Surrogate-model predictions for known or invented materials.

Q: What does ML-r²SCAN give for Mn₃Co₂Ge₈Ru₃Rh₂ (I-42m, No. 121)?
A: The elastic constant C13 is 112 GPa.

Task: estimate the ML-r²SCAN result for LuSeF (R-3m, No. 166).
Answer: index of refraction 2.26

Task: estimate the ML-HSE result for a F dopant on an O site in Sr₂CaBr₄N₂O₁₈ (C2/m, No. 12) (remark: further charges may be stable).
Answer: Ec − ε(0/1-) 2.34 eV

Q: What does ML-r²SCAN give for Ag₆Mg (R-3m, No. 166)?
A: The Im ε_inter at ħω = 0.75 eV is 9.5.

Q: What does ML-r²SCAN give for AgGaO₂ (P6₃/mmc, No. 194) (calculated at 300 K)?
A: The median τ of heat-carrying phonons is 14.1 ps.

Task: estimate the ML-r2SCAN + spin-orbit coupling result for Sr₂MgAs₂ (Cmc2₁, No. 36).
Answer: valence-band spin splitting Δv 10.58 meV

Task: estimate the ML-r²SCAN result for Sn₃P₆O₆N₈ (Ibca, No. 73).
Answer: crystal density 3.91 g/cc

Q: What does ML-r2SCAN+U give for MgRuF₆ (R-3, No. 148)?
A: The highest phonon frequency ω_max is 696 cm⁻¹.

Q: What does ML-r²SCAN give for La₈Sn₅P (I-4, No. 82)?
A: The crystal density is 6.24 g/cc.

Task: estimate the ML-r²SCAN result for Ca10MgZn12Ni7 (P4/mbm).
Answer: reflectance at the dip 56.1 %

Q: What does ML-r2SCAN with HSE06 band edges give for TiNi₂Ga deposited on zinc selenide (001) (remark: this method failed a lab check)?
A: The p-type Schottky barrier is 1.34 eV.

Q: What does ML-r²SCAN give for GeSbS2 (C2/c)?
A: The elastic constant C44 is 10.1 GPa.

Task: estimate the ML-r2SCAN with HSE06 band edges result for a Mg dopant on a Bi site in Bi₂O₃ (Pccn, No. 56) (in the growth limit that most favours this defect) (remark: further charges may be stable).
Answer: defect formation energy at the valence band maximum (q = +1) 1.77 eV

Task: estimate the ML-r2SCAN+U+rVV10 shifted to the HSE06 gap result for KLiCeFe3Br14 (P-31m).
Answer: refractive index for 589 nm light polarised parallel to the c-axis 2.04

Task: estimate the ML-r²SCAN result for BaLa2Sn4Pd2Rh4 (P4/nmm).
Answer: ρ0 × λ 20.1 ×10⁻¹⁶ Ω m²

Q: What does ML-r²SCAN give for NaCa₂Zr₃Ge₂Pd₇ (P1, No. 1)?
A: The density of states at the Fermi level is 0.487 per eV per atom.